Nd2ZnGeO6 (P21/c) was studied in ML-hybrid DFT (HSE06), where its static relative permittivity equals 19.9.
Within ML-hybrid DFT (HSE06), BaTiOF4 (Pca21) is found to have a static relative permittivity of 14.8.